{"formula": "monoclinic ZrV2O5", "sg": "No. 9", "xc": "ML-r2SCAN+U", "E_form [eV/atom]": -2.99}